Properties predicted by machine learning:

With ML-r²SCAN0, we obtain for BaCuHgF6 (C2) (remark: without LO-TO splitting) a highest-frequency Γ mode without LO–TO splitting of 474 1/cm.
With ML-r2SCAN, we obtain for amorphous molybdenum-antimony-nitrogen-hydrogen (24 at.% Mo, 11 at.% Sb, 14 at.% N and 51 at.% H, 2.561 g/cc) (remark: a learned potential made the glass) a static dielectric constant of 15.